Surrogate-model predictions

Q: What does surrogate HSE give for the yttrium–oxygen complex (Y(Zn)–O(i)) in InGaZnO4 (P2/m) (chemically ordered alloy)?
A: The E_bind (energy released on pairing) for neutral pair from neutral constituents is 0.64 eV.

Q: What does ML-HSE give for the silver–nickel complex (Ag(Si)–Ni(i)) in Si (remark: shallow levels aren't counted)?
A: The transition level ε(0/+) measured from the VBM is 0.2 eV.

Task: estimate the surrogate HSE result for the beryllium–lithium complex (Be(Ti)–Li(i)) in anatase TiO2 (I41/amd).
Answer: E_bind (energy released on pairing) for Be(Ti)[0] + Li(i)[+] → (Be(Ti)–Li(i))[+] 0.71 eV

Q: What does ML-HSE give for Li on Ge's site next to Mg on Ge's site in alpha-quartz GeO2 (P3121)?
A: The E_bind (energy released on pairing) for Fermi level at the host's own trapped hole's level is 1.46 eV.